Se$_{2}$Br$_{2}$O$_{11}$ [Pna2$_{1}$, orthorhombic] by ML-r2SCAN+rVV10 -> average electron effective mass 1.81 m₀
SrCuSiSe3 [Cmcm] by ML-DFT (r2SCAN) -> average electron effective mass 0.59 m₀
Zn$_{4}$RhTaO$_{8}$ [Cmmm, orthorhombic] by ML-DFT (r2SCAN) -> average electron effective mass 0.51 m₀
Tl$_{2}$Cr$_{3}$O$_{12}$ [Pbcn, orthorhombic] by ML-DFT (r2SCAN) -> average electron effective mass 3.2 m₀
Sr$_{4}$La$_{2}$Gd$_{2}$NpScO$_{15}$ [P2$_{1}$/c, monoclinic] by ML-DFT (r2SCAN) -> average electron effective mass 35 m₀
Na2RuCl4 [Pbam] by ML-r2SCAN+U -> average electron effective mass 4.6 m₀
Li$_{2}$AlAg$_{3}$Br$_{8}$ [I-42m, tetragonal] by ML-r2SCAN+rVV10 -> average electron effective mass 0.36 m₀
Fr$_{2}$SiMo$_{2}$S$_{11}$ [P6$_{3}$/m, hexagonal] by ML-r2SCAN+rVV10 -> average electron effective mass 3.6 m₀